Learned estimates of DFT results.

Crystal, Space group, System, Theory, Remark, Result
"HfH2 on Si(001), with segregated In", -, -, ML-r2SCAN with HSE06 band edges, this method failed a lab check, electron barrier 0.31 eV
orthorhombic WPd₂ (103), No. 71, -, ML-DFT-r2SCAN, -, work function 4.97 eV
VMn2Pd9, P4/mmm, (101) surface, ML-DFT-r2SCAN, -, work function 4.52 eV
monoclinic Na₂Pu₂O₇, No. 12, -, ML-DFT-HSE06, -, predicted band gap 2.20 eV